| Crystal | Symmetry | Case | Functional | Remark | Result |
|---|---|---|---|---|---|
| Pt$_{3}$Sn(111) coating on rutile-structured GeO$_{2}$(110) | - | - | ML-r2SCAN+rVV10 | this method failed a lab check | work of interfacial separation per unit area 1.01 J m-2 |
| rhombohedral Sb | R$\bar{3}$m | germanium dissolved at low concentration | ML-r2SCAN+rVV10 | - | solution energy referenced to the solute's elemental chemical potential 0.27 eV |
| orthorhombic SiSe$_{2}$ | Ibam | nitrogen replacing selenium | ML-DD-RSH-CAM | further charges may be stable | (0/-1) defect level above the top of the valence band 1.37 eV |
| hexagonal LaFe$_{5}$ | P6/mmm | - | ML-r²SCAN | - | plasma energy 4.00 eV |